Properties predicted by machine learning for known or invented materials (not first-principles results)

Calculations on non-crystalline Al0.52Si0.1N0.18H0.2 (ρ = 1.953 g/cm³) with ML-r2SCAN+rVV10 (remark: a learned potential made the glass) yield a Young's modulus E of 90 GPa. With ML-DFT-r2SCAN, we obtain for AuCr on top of a-Al2O3 (remark: a learned potential made the glass) a W_sep (unrelaxed) of 1.04 J m⁻². With ML-DFT-r2SCAN, we obtain for AlFe4Ir3 [P2_1/m] an unscreened plasma frequency of 3.89 eV. Calculations on non-crystalline In0.2Sn0.06Se0.74 with ML-DFT-r2SCAN (remark: a learned potential made the glass) yield a zero-frequency dielectric constant of 16.6. With ML-DFT-r2SCAN, we obtain for the (111) surface of AgCu2Ga2Ni12Pd2V [P1] a surface energy σ of 1.88 J m⁻². With ML-DFT-r2SCAN, we obtain for BaCuGe5TeF13 [P1] an electronic contribution to the dielectric constant from r2SCAN of 3.18. Calculations on the (100) surface of Ag2CaGeS4 [I222] (from the bulk band edges) with ML-DFT-r2SCAN yield an ionization potential of 4.92 eV. Calculations on Ga4In2O12SnW [C2/c] (at 300 K) with ML-DFT-r2SCAN yield a lattice thermal conductivity κ_pure of isotopically pure material of 2.51 W/mK. Calculations on BiScTe2Y4 [P2/m] with ML-r2SCAN+rVV10 yield an enthalpy of formation of -1.07 eV per atom. With ML-DFT-r2SCAN, we obtain for Al2MgS8V2 [Imm2] an enthalpy of formation of -1.17 eV per atom. With ML-HSE06 + spin-orbit coupling, we obtain for GaAs0.25P0.75/Al0.1875Ga0.8125As on GaAs(110) (remark: this method failed a lab check) a valence band offset of GaAs0.25P0.75 with respect to Al0.1875Ga0.8125As of -0.13 eV. With ML-r2SCAN+rVV10, we obtain for AgCsKP [P2_1/m] an electron effective mass m* of 0.39 m0. With ML-DFT-r2SCAN, we obtain for ScRu on InGaP2(110) an interface energy of -0.88 J m⁻². With ML-DFT-HSE06, we obtain for Nb_{Te} in AgTe2Y [P-42_1m] (remark: further charges may be stable) a (+/0) charge transition level above the VBM of 0.35 eV. Calculations on Ti2Cu3/BP(110) with ML-DFT-r2SCAN yield an interface energy of 0.42 J m⁻². With ML-DFT-r2SCAN, we obtain for a dilute Si solute in Sn [Fd-3m] a dissolution energy from the elemental solute of 0.75 eV. Calculations on Te vacancy in BaSrAg2Te2H2 [P4mm] with ML-DD-RSH-CAM (remark: further charges may be stable) yield a (0/-) charge transition level above the VBM of 2.21 eV. Calculations on crystalline Mo3TiC4 on top of a-HfSiO4 with ML-DFT-r2SCAN (remark: a learned potential made the glass) yield a W_sep (unrelaxed) of 0.76 J m⁻². With ML-DFT-r2SCAN, we obtain for the (001) surface of Al2Pd6Ti [C2/m] an E_vac − EF of 4.56 eV. With ML-DFT-r2SCAN, we obtain for Ba3BePa2O9 [P-1] a static relative permittivity of 22.9. With ML-r2SCAN with HSE06 band edges, we obtain for LaPb3/GaN(0001) (remark: this method failed a lab check) an n-type SBH of 0.98 eV. With ML-DFT-r2SCAN, we obtain for a dilute In solute in beta-calcium metal a dissolution energy from the elemental solute of -0.72 eV. With ML-r2SCAN with HSE06 band edges, we obtain for N_{Si} in Al2Ca4O11Si2 [C2] (remark: further charges may be stable) a (+/0) charge transition level above the VBM of 2.26 eV. With ML-DFT-r2SCAN, we obtain for a dilute Te solute in Au [Fm-3m] a dissolution energy from the elemental solute of 0.92 eV.